Estimates for ideal, clean interfaces

We ran ML-estimated r2SCAN+rVV10 on the interface between Pd(001) and PdSi(111) (MnP type) (remark: this method has passed no lab check, and failed one on pairs that react) and found that its work of separation is 4.05 J m-2. When the tetragonal TaP(001)/hexagonal Ti2AlC(0001) interface is calculated with ML-estimated r2SCAN+rVV10, the work of separation is 4.53 J m-2. We ran ML-estimated r2SCAN+rVV10 on the cubic SrSe(100)/tetragonal K2UO4(001) interface and found that its work of separation is 0.71 J m-2. When Co(0001) on MgAl2O4(001) (spinel structure) is calculated with ML-estimated r2SCAN+rVV10 (remark: this method failed a lab check: a work of adhesion's change between two substrates), the work of separation is 0.99 J m-2. When the rhombohedral Fe2O3(01-12)/perovskite GdScO3(110) interface is calculated with ML-estimated r2SCAN+rVV10, the work of separation is 2.09 J m-2. When R-3m B(11-20) on Pm-3m BaZrO3(110) is calculated with ML-estimated r2SCAN+rVV10, the work of separation is 1.72 J m-2. We ran ML-estimated r2SCAN+rVV10 on the cubic Ba3SnO(110)/hexagonal Ti(0001) interface and found that its work of separation is 1.42 J m-2. We ran ML-estimated r2SCAN+rVV10 on the cubic Ir(111)/orthorhombic PtSi(101) interface and found that its work of separation is 3.83 J m-2. We ran ML-estimated r2SCAN+rVV10 on the cubic Ir(100)/orthorhombic BaPdS2(110) interface (remark: this method failed a lab check: work of separation) and found that its work of separation is 2.05 J m-2. We ran ML-estimated r2SCAN+rVV10 on P-3m1 CaCd2P2(0001) on P-3c1 Mg4Ta2O9(0001) and found that its work of separation is 0.8 J m-2. We ran ML-estimated r2SCAN+rVV10 on the hexagonal Hf2S(10-10)/cubic Si(111) interface (remark: this method failed a lab check: work of separation) and found that its work of separation is 2.32 J m-2. We ran ML-estimated r2SCAN+rVV10 on Fm-3m Co2FeAl(110) on Pnma Pt2Ge3(001) and found that its work of separation is 2.84 J m-2. When the hexagonal YCu5(10-10)/half-Heusler LiZnN(110) interface is calculated with ML-estimated r2SCAN+rVV10 (remark: this method failed a lab check: work of separation), the work of separation is 2.36 J m-2. When the rhombohedral Sb(0001)/tetragonal SrGa4(101) interface is calculated with ML-estimated r2SCAN+rVV10, the work of separation is 0.71 J m-2. When Pnma NdRhO3(100) on C2/m Zn2V2O7(111) is calculated with ML-estimated r2SCAN+rVV10, the work of separation is 2.05 J m-2. When the rutile RuO2(100)/trigonal CaMg2N2(0001) interface is calculated with ML-estimated r2SCAN+rVV10 (remark: this method failed a lab check: work of separation), the work of separation is 1.53 J m-2. We ran ML-estimated r2SCAN+rVV10 on the hexagonal TaS2(0001)/cubic CdSe(111)A interface (remark: this method failed a lab check: work of separation) and found that its work of separation is 0.37 J m-2. When the cubic SrHg(110)/tetragonal VNi3(112) interface is calculated with ML-estimated r2SCAN+rVV10, the work of separation is 2.54 J m-2. When the tetragonal ZrAl3(001)/face-centered cubic Ag(111) interface is calculated with ML-estimated r2SCAN+rVV10, the work of separation is 2.35 J m-2. We ran ML-estimated r2SCAN+rVV10 on the tetragonal Sn(100)/tetragonal ZrH2(101) interface and found that its work of separation is 1.52 J m-2. When R-3m PtCoO2(0001) on Pnma NiGe(001) is calculated with ML-estimated r2SCAN+rVV10, the work of separation is 4.52 J m-2. When the cubic TbHg(110)/monoclinic Cu2SiS3(010) interface is calculated with ML-estimated r2SCAN+rVV10 (remark: this method failed a lab check: work of separation), the work of separation is 1.98 J m-2. When I4/mmm NbGa3(001) on Pm-3m SmRh(100) is calculated with ML-estimated r2SCAN+rVV10, the work of separation is 3.81 J m-2. We ran ML-estimated r2SCAN+rVV10 on P63mc CdSe(10-10) on I4/mcm BaTe2(100) and found that its work of separation is 0.8 J m-2.